Within ML-r²SCAN, CaP2 (P2_1/c, no. 14) is found to have a mean κ_lat at room temperature with no phonon–isotope scattering (r2SCAN phonon BTE) of 2.14 W m-1 K-1.